Estimates from a network trained on simulations for possibly hypothetical materials (not calculations):

formula, functional, electron barrier [eV]
Ni(001) on Y2Si2O7(111), ML-r²SCAN+rVV10 with HSE06 band edges, 2.42